crystal	method	remark	interface separation energy [J/m2]
Si(100) with a MgS(100) overlayer, fit 4	ML-r²SCAN+rVV10	this method failed a lab check	0.67
cubic CdS(110) with an AlGaAs₂(100) [zincblende (110)] overlayer	ML-r²SCAN+rVV10	this method failed a lab check	1.60
P6/mmm YB2(11-20) on P6/mmm YCo5(0001)	ML-r²SCAN+rVV10	this method failed a lab check	3.96
InP(110) with a MgCN₂(01-12) overlayer	ML-r²SCAN+rVV10	this method failed a lab check	0.40
Pm-3m ScRh3(100) on I4/m Nb4N5(001)	ML-r²SCAN+rVV10	this method failed a lab check	3.18
Bi₂O₂Te(103) with a NaBr(110) overlayer	ML-r²SCAN+rVV10	this method failed a lab check	0.46
R-3m LiPb(11-20) on Fd-3m Si(100)	ML-r²SCAN+rVV10	this method failed a lab check	1.52
P63/mmc V2AlC(0001) on Fm-3m HfO2(111)	ML-r²SCAN+rVV10	this method failed a lab check	2.24
F-43m ZnS(110) on Fm-3m PtSn2(110)	ML-r²SCAN+rVV10	this method failed a lab check	0.55
ZrMo₂O₈(20-1) with a NaErS₂(10-14) overlayer	ML-r²SCAN+rVV10	this method failed a lab check	0.74
PrOBr(001) with a CaS(100) overlayer	ML-r²SCAN+rVV10	this method failed a lab check	0.36
Y₂S₃(10-1) with a NbPd₃(001) overlayer	ML-r²SCAN+rVV10	this method failed a lab check	1.77
ThGe(100) with a TlF(100) overlayer	ML-r²SCAN+rVV10	this method failed a lab check	0.45
Cu₂CdGeTe₄(001) with a SrSe(100) overlayer	ML-r²SCAN+rVV10	this method failed a lab check	0.60
F-43m AlP(111)A on I-42d CuAlSe2(101)	ML-r²SCAN+rVV10	this method failed a lab check	1.36
Bi₂MoO₆(100) with a PbTe(110) overlayer	ML-r²SCAN+rVV10	this method failed a lab check	0.49
Pd₃Sn(111) with a Sn(100) overlayer	ML-r²SCAN+rVV10	this method failed a lab check	2.13
Pnma ThSe2(100) on I4/mcm SrS2(001)	ML-r²SCAN+rVV10	this method failed a lab check	1.08
Ir₃Si(001) with a Cu₂WS₄(001) overlayer	ML-r²SCAN+rVV10	this method failed a lab check	1.80
Dy₂O₃(110) with a SrBi₂O₄(100) overlayer	ML-r²SCAN+rVV10	this method failed a lab check	0.67
Ti₂GaN(0001) with a CsF(100) overlayer	ML-r²SCAN+rVV10	this method failed a lab check	1.04
Si₂N₂O(110) with a CaTe(100) overlayer, fit 4	ML-r²SCAN+rVV10	this method failed a lab check	1.01
La₂TiO₅(001) with a FeSe₂(101) overlayer	ML-r²SCAN+rVV10	this method failed a lab check	0.71
InP(110) with an YB₁₂(110) overlayer	ML-r²SCAN+rVV10	this method failed a lab check	1.91